CaSr8 (space group I4/mmm) by ML-DFT-r2SCAN -> highest plasma frequency 2.98 eV
BaLa8Zn7Cu7 (space group C2/m, No. 12) by ML-DFT-r2SCAN -> interband ε2 (1.25 eV) 33.6